# Estimates from a network trained on simulations for possibly hypothetical materials (not simulated directly)

| Formula | Symmetry | Theory | Bulk modulus [GPa] |
|---|---|---|---|
| tetragonal Al1 Cu1 Sc2 Se4 | I-42m | ML-r2SCAN | 65 |